Estimates for ideal, clean interfaces

ML-predicted r2SCAN+rVV10 predicts that a film of orthorhombic Nb3B4(001) on monoclinic TiS3(10-1) (remark: this method failed a lab check: work of separation) has an ideal work of separation (W_sep) of 3.77 J/m².
ML-predicted r2SCAN+rVV10 predicts that Ca(111) on Al2O3(100) (β-gallia structure) (remark: this method failed a lab check: a work of adhesion's change between two substrates) has a separation work of 0.45 J/m².
ML-predicted r2SCAN+rVV10 predicts that a film of orthorhombic CrB(021) on orthorhombic SrCaGe(001) (remark: this method failed a lab check: work of separation) has an ideal work of separation (W_sep) of 2.52 J/m².
ML-predicted r2SCAN+rVV10 gives Si-terminated W5Si3(110) covered by Pd(001) (remark: this method has passed no lab check, and failed one on pairs that react) a separation work of 4.1 J/m².
ML-predicted r2SCAN+rVV10 predicts that a film of W(110) (Im-3m) on hexagonal Hf5Si3(10-11) has an ideal work of separation (W_sep) of 4.33 J/m².
ML-predicted r2SCAN+rVV10 predicts that a film of tetragonal Ti3Ge(110) on cubic YbIn(100) has an ideal work of separation (W_sep) of 2.37 J/m².
ML-predicted r2SCAN+rVV10 gives a film of tetragonal Mn2Au(001) on hexagonal Ru(0001) an ideal work of separation (W_sep) of 3.98 J/m².
ML-predicted r2SCAN+rVV10 predicts that Fm-3m TaC(100) on Cmcm Zr3AlN(010) has an ideal work of separation (W_sep) of 3.45 J/m².
ML-predicted r2SCAN+rVV10 gives Pbam Ca2SnO4(101) on P-4m2 HgCdTe2(100) [zincblende (110)] an ideal work of separation (W_sep) of 0.63 J/m².
ML-predicted r2SCAN+rVV10 gives a film of orthorhombic ZrGe2(010) on tetragonal NbIr(100) an ideal work of separation (W_sep) of 4.36 J/m².
ML-predicted r2SCAN+rVV10 gives I4/mcm Mo2B(101) on Pm-3m PdCu3(100) an ideal work of separation (W_sep) of 3.91 J/m².
ML-predicted r2SCAN+rVV10 gives a film of cubic Cu15Si4(100) on orthorhombic Pd2B(010) an ideal work of separation (W_sep) of 2.94 J/m².